# Neural-network predictions for materials that may not exist (not first-principles results)

| Compound | Symmetry | System | Theory | Remark | Result |
|---|---|---|---|---|---|
| bismuth fluoride | Pm-3m, cubic | - | ML-r2SCAN+U | - | hole eff. mass 0.7 m_0 |
| TaNiMnZn | I-4m2, tetragonal | - | ML-r2SCAN | - | enthalpy of formation -0.1 eV atom⁻¹ |
| La3RhC4 | Immm, orthorhombic | - | ML-r2SCAN+rVV10 | - | enthalpy of formation -0.4 eV atom⁻¹ |
| MoB | I41/amd | B migration by the vacancy mechanism, path: the easiest | ML-r2SCAN on a learned potential's paths | - | migration energy 1.1 eV |
| H solute in Cu at 700 K | - | - | ML-r2SCAN | - | free energy of solute segregation to grain boundaries -0.2 eV |
| cubic SrTiO3(110)/tetragonal NaMgAs(001) | - | - | ML-r2SCAN+rVV10 with HSE06 band edges | - | VBO (SrTiO3 − NaMgAs) -3.1 eV |
| Nb2Al3Fe4Rh3 | F-43m, cubic | - | ML-r2SCAN | - | enthalpy of formation -0.4 eV atom⁻¹ |
| Li2Al2As2SeS6 | P-1, triclinic | - | ML-HSEsol | - | ε_∞ 5.1 |
| Zr6FeAl2/GaN(10-10) contact | - | - | ML-r2SCAN | - | interfacial energy -0.2 J/m² |
| RuV2O7 | Pnma, orthorhombic | - | ML-r2SCAN+rVV10 | - | predicted VBM–CBM gap 0.2 eV |
| HfNbRu2 | P4/mmm, tetragonal | (111) face | ML-r2SCAN | - | E_surf 2.3 J/m² |
| ruthenium diselenide | Pa-3, cubic | (100) face | ML-r2SCAN+rVV10 | - | VBM depth below vacuum 5.2 eV |
| film of largely disordered AuRu on a-HfO2 | - | - | ML-r2SCAN | a learned potential made the glass; this method failed a lab check | effective metal work function 4.9 eV |
| amorphous ZnAlInOx (Zn:Al:In = 43:37:20) | - | - | ML-r2SCAN+rVV10 | a learned potential made the glass | density 4.9 g/cm³ |
| TiS/InP(001) contact | - | - | ML-r2SCAN | - | interfacial energy 0.7 J/m² |
| amorphous SiTaMgOx (Si:Ta:Mg = 54:40:6) | - | - | an ML model of a learned potential | - | density 4.2 g/cm³ |
| Ti6NiPb2C3 | P4/mmm | - | ML-r2SCAN | - | predicted VBM–CBM gap 0.0 eV |
| Mg3Nb6In3GaRu | P312, trigonal | - | ML-r2SCAN | - | G-modulus 44 GPa |
| amorphous HfSiAlOx (Hf:Si:Al = 56:34:10) | - | - | ML-r2SCAN+rVV10 | a learned potential made the glass | density 6.3 g/cm³ |
| ScSe2 | C2/m, monoclinic | hydrogen in an interstitial position | an ML model of the study of a defect (r2SCAN, against HSE06's band edges) | further charges may be stable | defect formation energy E_f (E_F at midgap, most favorable chemical potentials) 1.3 eV |
| amorphous Zr–Si–P–Te (23 at.% Zr, 10 at.% Si, 9 at.% P and 58 at.% Te) | - | - | ML-r2SCAN | a learned potential made the glass | ε(0) 19 |
| Sc2HfPd3 | Immm | - | ML-r2SCAN | - | bulk modulus B 127 GPa |
| Pd2DyTeO6 | P21/c, monoclinic | (10-1) face, from the bulk band edges | ML-HSE06 | 4f levels left out | VBM depth below vacuum 6.1 eV |
| Cs6Na2Ge9 | P4/n, tetragonal | - | ML-r2SCAN | - | hole eff. mass 3.1 m_0 |
| ThTi7O16 | P1, triclinic | (101) face | ML-r2SCAN | - | VBM depth below vacuum 7.5 eV |
| antimony arsenide | P63mc, hexagonal | - | ML-HSE06 | - | predicted VBM–CBM gap 0.0 eV |
| platinum | - | Ru at infinite dilution | ML-r2SCAN | - | heat of solution with respect to the pure elemental solute -0.1 eV |
| amorphous Fe48Ta27P13Si12 | - | - | ML-r2SCAN | a learned potential made the glass | density 10.3 g/cm³ |
| BiBaO(AsO4) | C2 | at 300 K | ML-r2SCAN | - | lattice thermal conductivity κ_l in the absence of isotopic disorder 1.7 W/(m K) |
| MnHg8As7Bi8 | P1, triclinic | - | ML-r2SCAN+rVV10 | - | enthalpy of formation 0.1 eV atom⁻¹ |
| barium tellurite | Pnma, orthorhombic | (001) face | ML-r2SCAN+U | - | VBM depth below vacuum 5.3 eV |
| orthorhombic YCrO3(110) on a triclinic In4Sn3O12(001) substrate | - | - | ML-r2SCAN+rVV10 | this method failed a lab check | ideal work of separation 2.3 J/m² |